Machine-learning estimates, not calculations

formula; symmetry; system; method; remark; E(0/-1) - E_VBM [eV]
monoclinic HfO2; P21/c; Cd on Hf's site next to Y on Hf's site; surrogate HSE06; shallow levels aren't counted; 0.8